Estimates from a network trained on simulations (not first-principles results).

With ML-DFT (r2SCAN), we obtain for CdSnAsP in I212121 (at 300 K) a median speed (heat carriers) of 2.18 km/s.
Calculations on Sr4Mg4As3Br4N in R3 with ML-r2SCAN+rVV10 yield a hole mass (along c) of 4.5 m_e.
With ML-r2SCAN+rVV10 shifted to the HSE06 gap, we obtain for As3SBr9F10 in P-1 a birefringence at 589 nm of 0.36.
With ML-DFT (r2SCAN), we obtain for Nb5Pd6Al in Immm a rms Fermi velocity of 4.28 ×10⁵ m/s.
With ML-DFT (r2SCAN), we obtain for Sc4MgPd5 in P4/mmm an elastic constant (C66) of 51.0 GPa.
Calculations on ScOF in Pmn21 with ML-DFT (r2SCAN) yield a hole density of states mass of 4.0 m_e.
Calculations on Au3AsSe3 in R3c with ML-r2SCAN shifted to the HSE06 gap yield a refractive index at 589 nm (along c) of 3.67.
Calculations on C28H20N4O10 in P-1 with ML-DFT (r2SCAN) yield a vibrational free energy (600 K) of 131 meV/atom.